# Output of a DFT surrogate for possibly hypothetical materials

[ML-r²SCAN] monoclinic Ba3SnP2IrPd4 (C2/m, #12): resistivity times mean free path = 27.1 ×10⁻¹⁶ Ω m²
[ML-r²SCAN+U] rhombohedral MnMoB2O6 (R-3, #148): elastic constant (C12) = 140 GPa
[ML-r²SCAN] orthorhombic Zn5Ru6Ta (Cmmm, #65): Debye temperature = 395 K
[ML-r²SCAN] orthorhombic Sn5Mg6Ge (Cmcm, #63): reflectance (450 nm) = 69.7 %
[ML-r²SCAN] CuGa2AsTe2 (Cmc21): distance to the next valence band = 0.009 eV
[ML-r²SCAN+U and HSE06] orthorhombic CoCu2YBa2O7 (Ima2, #46): largest shear thickness coupling k2 = 1.6 %
[ML-r²SCAN] ScGa2V3 (Cmmm): elastic constant (C33) = 169 GPa
[ML-r²SCAN+rVV10 shifted to the HSE06 gap] Ge10H9Cl2Ru3Zn (P-1): refractive index at long wavelengths = 2.96
[ML-r²SCAN] orthorhombic Li3PSe2S2 (Pmn2_1, #31): largest clamped film e31f = 0.276 C/m²
[ML-r²SCAN] monoclinic Cu4GaAlGe (Cm, #8): mean interband ε2 from 800 to 2500 nm = 48.1
[ML-r²SCAN+rVV10] Ir(001) on MoSi2(001) (remark: this method failed a lab check): work of adhesion (at most twice the metal's surface energy) = 5.5 J/m²
[ML-r²SCAN] rhombohedral Ca2SrP2O8 (R-3, #148), absolute temperature 300 K: tunnelling percent of conductivity = 32.5